{"compound": "amorphous S57Sn43 oxide", "method": "ML-r²SCAN+rVV10", "remark": "a learned potential made the glass", "mass density ρ_m [g/cm³]": 4.1}
{"compound": "amorphous Si56As3Te41", "method": "ML-r²SCAN+rVV10", "remark": "a learned potential made the glass", "mass density ρ_m [g/cm³]": 3.9}